ML estimates for possibly hypothetical materials (not simulated directly):

We ran ML-r²SCAN shifted to the HSE06 gap on Mg2OTe in Pm and found that its index of refraction at 589 nm is 2.45.